These calculated values have been blurred a little, so none is exact

[approximate HSE06] monoclinic HfO2 (P21/c, monoclinic), calcium on the hafnium site complexed with yttrium on the hafnium site (remark: the host may rearrange around Ca_Hf–Y_Hf(-1)): ε(-/3-) − Ev = 1.47 eV
[approximate r2SCAN] GaN (P63mc, hexagonal), boron interstitial migration, wurtzite, q=+3: barrier to migration along the (0 0 1) plane = 1.32 eV
[approximate HSE06] c-Si, arsenic substitutional complexed with an arsenic substitutional: ε(2+/+) − Ev = 0.65 eV
[approximate HSE06] theta-Al2O3 (C2/m, monoclinic), nitrogen on the oxygen site complexed with a missing aluminum atom (remark: N_O–v_Al(+4) may not be converged; N_O–v_Al can rearrange into a lower defect; the host may rearrange around v_Al(+1)): association energy (N_O[3+] + V_Al[+] → (N_O–V_Al)[4+], positive = bound) = 6.03 eV
[approximate HSE06] 4H-SiC, missing silicon atom complexed with the fluorine interstitial (remark: v_Si–F_i can rearrange into a lower defect): ε(2-/3-) − Ev = 2.15 eV
[approximate HSE06] quartz (SiO2) (P3221, trigonal), boron on the silicon site complexed with a missing oxygen atom: ε(+/0) − Ev = 4.99 eV
[approximate HSE06] beta-Si3N4 (P63/m, hexagonal), antisite silicon on the nitrogen sublattice complexed with titanium on the silicon site (remark: some electrons of Si_N–Ti_Si(-4) may be the host's own; Si_N–Ti_Si(-4) may not be converged): association energy (Si_N[-] + Ti_Si[2-] + e⁻ → (Si_N–Ti_Si)[4-], positive = bound) = 0.22 eV
[approximate HSE06] wurtzite ZnO (P63mc), F on O's site next to Na on Zn's site (remark: a level of Na_Zn may be missing): association energy (F_O[+] + Na_Zn[-] → (F_O–Na_Zn)[0], positive = bound) = 1.29 eV
[approximate HSE06] β-Ga2O3 (C2/m), Cl on O's site next to Hf on Ga's site: association energy (neutral pair from neutral constituents, positive = bound) = -1.04 eV